Estimates, from a fitted model

Columns: ML-estimated resistivity [μΩ·cm]; ML-estimated thermal conductivity [W/(m K)]; ML-estimated mean atomic volume [Å³]; ML-estimated Debye temperature [K]
CrAs₂ = 156 6.4 16.1 431
Ti₅Zn₃ = 66 14.4 16.2 401
NbC₀.₇₂₃Si₀.₂₄₁ = 43.8 27.2 12.4 585
CeBi₁₂Co₄ = 121 1.64 25 166
La₁.₈Sm₀.₂Ge₂.₉₃₁ = 155 3.80 24 273
SrFeNiAs₂ = 96 9.3 19.0 244
Dy₂Si₅Fe₃ = 204 3.88 14.9 447
RhB = 34.3 40.0 9.9 517
V₂PdC = 59 21.5 11.7 444
LaAl1.4Si0.6 = 60 8.4 23 380
CeCd2Ga2 (I4/mmm) = 44.6 18.4 22 242
Mn₅Al = 147 9.0 12.9 444
La₂Ta = 120 7.8 30 160
LuTi6GaGe5 = 87 7.8 16.8 445
HfNb₀.₉₂Cr₀.₀₈TaTiZrC₅ = 75 16.7 11.7 596
Hf2InO = 69 13.9 16.7 241